Estimates for ideal, clean interfaces

Crystal & Method & Remark & Work of separation [J/m²] \\
\hline
film of trigonal NiTe2 (0001) on cubic YNiBi (100) & estimated r2SCAN+rVV10 & this method failed a lab check: work of separation & 1.3 \\
film of cubic NbO (100) on rhombohedral HgIn (10-14) & estimated r2SCAN+rVV10 & - & 2.4 \\
I-4 Cu2ZnGeTe4(001) on P4/nmm LaOCl(001) & estimated r2SCAN+rVV10 & - & 0.4 \\
film of hexagonal NbAu2 (10-10) on cubic PbTe (100) & estimated r2SCAN+rVV10 & this method failed a lab check: work of separation & 2.2 \\
film of orthorhombic Cu2SnTe3 (010) on orthorhombic NiB (010) & estimated r2SCAN+rVV10 & - & 1.2 \\
film of tetragonal CuPN2 (101) on orthorhombic Te2SO7 (010) & estimated r2SCAN+rVV10 & - & 0.9 \\
film of orthorhombic Sn2S3 (001) on cubic Xe (110) & estimated r2SCAN+rVV10 & - & 0.1 \\
film of cubic LaB6 (111) on cubic PdGa (111) & estimated r2SCAN+rVV10 & - & 1.9 \\
film of tetragonal YSi2 (101) on orthorhombic Rb2S3 (010) & estimated r2SCAN+rVV10 & this method failed a lab check: work of separation & 1.8 \\
film of cubic TbHg (110) on cubic ThN (111) & estimated r2SCAN+rVV10 & - & 2.4 \\
Fm-3m YSe(100) on I-4 ZnIn2Se4(001) & estimated r2SCAN+rVV10 & this method failed a lab check: work of separation & 1.5 \\
film of cubic YMg (110) on rhombohedral Ba3Nb2O8 (0001) & estimated r2SCAN+rVV10 & this method failed a lab check: work of separation & 1 \\